ML estimates for known or invented materials (not calculations).

[ML-r²SCAN on a learned potential's paths] Ba2FeOsO6 in R-3m, O vacancy migration, ion charge: -2, path: the easiest: activation energy for migration = 1.35 eV
[ML-r²SCAN on a learned potential's paths] Sc4HfIn5 in P4/mmm, interstitial In diffusion, path: the easiest: activation energy for migration = 0.33 eV
[ML-r²SCAN on a learned potential's paths] In in Fd-3m, In migration by the interstitial mechanism, path: the easiest: activation energy for migration = 0.02 eV
[ML-HSE06 on a learned potential's paths] Ti3N4 in Pnma, N vacancy migration, ion charge: -3, path: the easiest: activation energy for migration = 1.38 eV
[ML-r²SCAN on a learned potential's paths] Sc12Ir2PdRh4Au2 in P4/mmm, Ir migration by the interstitial mechanism, path: the easiest: activation energy for migration = 1.01 eV
[ML-r²SCAN on a learned potential's paths] Cu4In13 in C2/m, In vacancy migration, path: the easiest: activation energy for migration = 0.33 eV
[ML-r²SCAN+rVV10 on a learned potential's paths] Be2CdO3 in Cc, Cd vacancy migration, ion charge: 2, path: the easiest: activation energy for migration = 0.80 eV
[ML-HSE06 on a learned potential's paths] HgCdS2 in P-4m2, interstitial Cd diffusion, ion charge: 2, path: the easiest: activation energy for migration = 0.44 eV
[ML-HSE06 on a learned potential's paths] Sr4Mn3O10 in Cmce, Sr migration by the vacancy mechanism, charge: 2, path: the easiest: activation energy for migration = 1.80 eV
[ML-HSE06 on a learned potential's paths] MgSnAs2 in I-42d, Mg vacancy migration, ion charge: 2, path: the easiest: activation energy for migration = 1.02 eV
[ML-r²SCAN on a learned potential's paths] La2NiAl10 in I4/mmm, Al vacancy migration, path: the easiest: activation energy for migration = 0.44 eV
[ML-r²SCAN on a learned potential's paths] BaZrO3 in R3m, O migration by the vacancy mechanism, charge: -2, path: the easiest: activation energy for migration = 0.64 eV